Properties predicted by machine learning for known or invented materials (not first-principles results)

At the ML-r2SCAN+rVV10 with HSE06 band edges level, the cubic YAg (110)/hexagonal lithium peroxide (10-10) interface (remark: this method failed a lab check) shows an electron Schottky barrier of 1.4 eV.
According to ML-r2SCAN+rVV10 with HSE06 band edges, the cubic holmium arsenide (100)/cubic ScNiSb (110) interface (remark: this method failed a lab check; 4f levels left out) has an electron Schottky barrier of 0.3 eV.
According to ML-r2SCAN+rVV10 with HSE06 band edges, the hexagonal rhenium (10-10)/orthorhombic ScAlN2 (110) [wurtzite (10-10)] interface, lattice match 4 (remark: this method failed a lab check) has an electron Schottky barrier of 1.8 eV.
At the ML-r2SCAN+rVV10 with HSE06 band edges level, the orthorhombic yttrium monosilicide (010)/orthorhombic phosphorus pentoxide (100) interface (remark: this method failed a lab check) shows an electron Schottky barrier of 0.9 eV.
At the ML-r2SCAN+rVV10 with HSE06 band edges level, C2/m CuAl(001) on P-3m1 Pd3P2S8(0001) (remark: this method failed a lab check) shows an electron Schottky barrier of 0.6 eV.
At the ML-r2SCAN+rVV10 with HSE06 band edges level, the tetragonal NbIr (100)/rhombohedral yttrium oxyfluoride (01-12) interface (remark: this method failed a lab check) shows an electron Schottky barrier of 1.9 eV.
At the ML-r2SCAN+rVV10 with HSE06 band edges level, the hexagonal lanthanum (0001)/cubic lanthanum hafnate (110) interface (remark: this method failed a lab check) shows an electron Schottky barrier of 1.4 eV.
According to ML-r2SCAN+rVV10 with HSE06 band edges, the hexagonal dysprosium (10-11)/hexagonal CaAgAs (10-10) interface (remark: this method failed a lab check; 4f levels left out) has an electron Schottky barrier of -0.1 eV.
According to ML-r2SCAN+rVV10 with HSE06 band edges, Pnma SrRuO3(010) on Pnma LaLuO3(100) (remark: this method failed a lab check) has an electron Schottky barrier of 4.1 eV.
According to ML-r2SCAN+rVV10 with HSE06 band edges, Fd-3m LaNi2(110) on R-3m RbSmO2(0001) (remark: this method failed a lab check; 4f levels left out) has an electron Schottky barrier of 3.9 eV.
At the ML-r2SCAN+rVV10 with HSE06 band edges level, the cubic TbHg (100)/cubic silicon (111) interface (remark: this method failed a lab check; 4f levels left out) shows an electron Schottky barrier of 0.4 eV.
According to ML-r2SCAN+rVV10 with HSE06 band edges, the hexagonal niobium nitride (10-10)/hexagonal cadmium sulfide (10-10) interface (remark: this method failed a lab check) has an electron Schottky barrier of 1.1 eV.
According to ML-r2SCAN+rVV10 with HSE06 band edges, the orthorhombic FeAl6 (001)/orthorhombic calcium sulfate (010) interface (remark: this method failed a lab check) has an electron Schottky barrier of 2.8 eV.
According to ML-r2SCAN+rVV10 with HSE06 band edges, the cubic LuMg (100)/rhombohedral alumina (01-12) interface (remark: this method failed a lab check) has an electron Schottky barrier of 2.9 eV.
According to ML-r2SCAN+rVV10 with HSE06 band edges, the cubic scandium dodecaboride (100)/cubic lead titanate (100) interface (remark: this method failed a lab check) has an electron Schottky barrier of 0.2 eV.
At the ML-r2SCAN+rVV10 with HSE06 band edges level, Fd-3m LaMg2(110) on P21/m HfSe3(001) (remark: this method failed a lab check) shows an electron Schottky barrier of 0.0 eV.